Throughout this document, values are a machine-learned model's estimates of what the named functional would produce, not calculations or measurements. Some random noise has been added.

The energy of segregation (dopant at the optimal interface site minus dopant in the semiconductor) obtained with surrogate r²SCAN for substitutional carbon on the Si site at the TiNi2Ga (relaxed from COD 1522461)/Si(100) interface (remark: an idealized interface) is -0.5 eV.
Our surrogate r²SCAN estimate of the segregation energy (dopant energy at the best interface site minus that inside the semiconductor) for a single vanadium interstitial at the HfRu (relaxed from COD 1538250)/Si(110) interface (remark: an idealized interface) is -2.70 eV.
The surrogate HSE06 number for the E_bind (neutral defects, energy released on pairing) of a complex of a missing Ga atom and Sb incorporated on the As sublattice in CuAu-I ordered In0.5Ga0.5As (P-4m2, #115, ordered alloy) is 0.3 eV.
According to surrogate r²SCAN, the energy of segregation (dopant at the optimal interface site minus dopant in the semiconductor) for a substitutional phosphorus atom at the boundary between Ge(111) and a film of ZrSi2 (C49) (remark: an idealized interface) equals about -1.8 eV.
Question: For a layer of W(110) on a substrate of molybdenum disilicide-structured WSi2(101) with 1.4e15 zirconium atoms per square centimetre sandwiched between them (remark: this method has passed no lab check, and failed one on pairs that react), what is the work of adhesion (energy per area to part the interface into relaxed surfaces, leaving the impurity where the energy is lower) in surrogate r2SCAN+rVV10? Answer: 3.8 J/m².
Property: interstitial trapping energy (energy before capture minus energy after, neutral charge states throughout); system: a single Ga3V defect in diamond-cubic Ge (Fd-3m) with a single nitrogen interstitial attached; surrogate HSE06 value: about 4.7 eV.
At the surrogate HSE06 level, the binding energy (positive if they attract) (between neutral defects) for the (F_S + Pdᵢ) complex in 2H-molybdenum disulphide (P6₃/mmc) is 0.6 eV.
Applied to a vacancy of Al next to Nb on Al's site in wurtzite AlN (P63mc), surrogate HSE06 gives the binding energy (positive if they attract) (between neutral defects) as 5.09 eV.
With surrogate HSE06, the binding energy E_b (positive means attraction) for neutral pair from neutral constituents for Y on Ga's site next to interstitial O in wurtzite GaN (P63mc) is 0.3 eV.
With exchange and correlation described by surrogate r²SCAN, the segregation energy (minimum dopant energy over interface sites minus its energy within the semiconductor) for substitutional selenium at an interface site in the a-Hf0.9Si0.1O1.45N0.36/SiGe(100) stack (remark: an idealized interface; a learned potential made the glass) is about -1.2 eV.
Checked the surrogate HSE06 complex binding energy for neutral defects (> 0 is attractive) for Mg-site vanadium complexed with Hf at an interstitial site in MgO and got 3.9 eV.
Estimated relaxed work of adhesion for Mo(110) on zircon-structured ScPO4(100) with 1.3e15 atoms/cm² of chlorine where the two meet (remark: not checked against measurements) (surrogate r²SCAN): about 0.1 J/m².
Density functional theory with surrogate r²SCAN puts the best-site segregation energy (interface minus semiconductor interior) for substitutional sulfur on the Si site in the interfacial region of NiGa (CsCl type)/SiGe(100) (remark: an idealized interface) at about -1.2 eV.
With the surrogate r2SCAN+rVV10 functional, the relaxed interfacial work of separation for rutile-structured RuO2(110) coated with Cu(111), with boron at an areal density of 10.2 nm^-2 at the boundary (remark: this method has passed no lab check, and failed one on pairs that react) works out to 2.43 J/m².
